## Y4Ag (space group Fdd2, no. 43)
ML-DFT-r2SCAN results
reflectance at a wavelength of 450 nm: 51.5 %

## GeZr2FeCu2 (space group P4mm, no. 99)
ML-DFT-r2SCAN results
reflectance at a wavelength of 450 nm: 49.7 %

## CaThRh2Al4 (space group Amm2, no. 38)
ML-DFT-r2SCAN results
reflectance at a wavelength of 450 nm: 47.2 %

## Ti3C (space group Pmmn, no. 59)
ML-DFT-r2SCAN results
reflectance at a wavelength of 450 nm: 47.2 %

## TaCrSi4 (space group P4/mmm, no. 123)
ML-DFT-r2SCAN results
reflectance at a wavelength of 450 nm: 48.5 %

## Mn3CoN4 (space group I-42m, no. 121)
ML-DFT-r2SCAN results
reflectance at a wavelength of 450 nm: 47.0 %

## LaCaNi8B2 (space group I4/m)
ML-DFT-r2SCAN results
reflectance at a wavelength of 450 nm: 54.0 %

## Pd8Ag2Al (space group C2/m)
ML-DFT-r2SCAN results
reflectance at a wavelength of 450 nm: 57.1 %

## Ag3Na3S8 (space group R-3m, no. 166)
ML-DFT-r2SCAN results
reflectance at a wavelength of 450 nm: 14.5 %

## Ba16La3Gd2Ni9O44 (space group Im-3m, no. 229)
ML-DFT-r2SCAN results
reflectance at a wavelength of 450 nm: 15.0 %

## TmPtSi (space group R3m, no. 160)
ML-DFT-r2SCAN results
reflectance at a wavelength of 450 nm: 38.4 %

## Y2CuNiGe4IrPt (space group P3m1, no. 156)
ML-DFT-r2SCAN results
reflectance at a wavelength of 450 nm: 43.4 %

## Pd6AuAl5 (space group Cmmm, no. 65)
ML-DFT-r2SCAN results
reflectance at a wavelength of 450 nm: 32.7 %

## Ba2AsPIr2 (space group P-3m1, no. 164)
ML-DFT-r2SCAN results
reflectance at a wavelength of 450 nm: 38.7 %

## H3Ir4Rh15 (space group C2221)
ML-DFT-r2SCAN results
reflectance at a wavelength of 450 nm: 73.1 %

## Mn2Pd4SbP3 (space group P-4m2, no. 115)
ML-DFT-r2SCAN results
reflectance at a wavelength of 450 nm: 47.1 %

## HoNbSi2Ni2Ru (space group Cmcm, no. 63)
ML-DFT-r2SCAN results
reflectance at a wavelength of 450 nm: 49.8 %

## La3PtAu2 (space group Immm, no. 71)
ML-DFT-r2SCAN results
reflectance at a wavelength of 450 nm: 34.6 %

## ZnYPd4Al2 (space group P-6m2, no. 187)
ML-DFT-r2SCAN results
reflectance at a wavelength of 450 nm: 41.3 %

## Au5RhIr2 (space group I4/mmm, no. 139)
ML-DFT-r2SCAN results
reflectance at a wavelength of 450 nm: 61.3 %

## La3Cd4Fe3Ni2 (space group P4/m, no. 83)
ML-DFT-r2SCAN results
reflectance at a wavelength of 450 nm: 54.4 %

## Ba2AlTe5 (space group I4mm, no. 107)
ML-r2SCAN+rVV10 results
reflectance at a wavelength of 450 nm: 23.0 %

## SrCaSiSn3Rh4 (space group C2/m)
ML-DFT-r2SCAN results
reflectance at a wavelength of 450 nm: 44.9 %

## MnIn7Co4Ni36 (space group P6_3/mmc, no. 194)
ML-DFT-r2SCAN results
reflectance at a wavelength of 450 nm: 59.1 %

## In4Co3Ni3Ge4 (space group Ia-3d, no. 230)
ML-DFT-r2SCAN results
reflectance at a wavelength of 450 nm: 50.3 %

## Ba3MgAg (space group Cmcm, no. 63)
ML-DFT-r2SCAN results
reflectance at a wavelength of 450 nm: 45.2 %

## LaAl9Ga3Os2Pd9 (space group Cmmm, no. 65)
ML-DFT-r2SCAN results
reflectance at a wavelength of 450 nm: 43.9 %

## La15Al2In4Ge3 (space group P-6m2, no. 187)
ML-DFT-r2SCAN results
reflectance at a wavelength of 450 nm: 53.3 %

## Y2LaIr2 (space group Immm, no. 71)
ML-DFT-r2SCAN results
reflectance at a wavelength of 450 nm: 48.7 %

## Y2Pd2GeSi (space group Pmmn, no. 59)
ML-DFT-r2SCAN results
reflectance at a wavelength of 450 nm: 40.3 %

## Mg18In10Ag5Sn2Ge (space group Pmmm, no. 47)
ML-DFT-r2SCAN results
reflectance at a wavelength of 450 nm: 78.0 %

## MgNiAl4 (space group Pmma, no. 51)
ML-DFT-r2SCAN results
reflectance at a wavelength of 450 nm: 69.9 %